# Values estimated by a neural network for real and hypothetical materials (not calculations)

glassy AsTeSe (atomic ratio As:Te:Se = 27:27:46) | an ML model of a learned potential | dens.: 4.7 g/cm3
LiAg3Te2 (P21/c) | ML-r2SCAN | estimated E_g: 0.5 eV